Surrogate-model predictions

Calculations on Ru hopping between interstitial positions in ordered zinc-blende Si$_{0.5}$Ge$_{0.5}$ (charge state +1) with ML-estimated DFT-HSE06 yield a migration barrier of 0.89 eV.

With ML-DFT-HSE06, we obtain for the P–Li complex (P$_\text{Hf}$–Li$_\text{i}$) in monoclinic hafnium dioxide (remark: shallow levels aren't counted) a (0/−2) transition level above the valence band of 4.6 eV.

With ML-predicted DFT-HSE06, we obtain for the Mg–Sn complex (Mg$_\text{Zr}$–Sn$_\text{Zr}$) in monoclinic zirconium oxide (P2$_{1}$/c) a binding energy E$_{b}$ (positive if bound) for (Mg$_\text{Zr}$-Sn$_\text{Zr}$)$^{0}$ from Mg$_\text{Zr}^{0}$ + Sn$_\text{Zr}^{0}$ of 0.32 eV.

With ML-DFT-HSE06, we obtain for the C–Sr complex (C$_\text{N}$–Sr$_\text{Ga}$) in wurtzite gallium(III) nitride (P6$_{3}$mc) (remark: shallow levels aren't counted) a (0/−1) acceptor level above the valence band of 1.02 eV.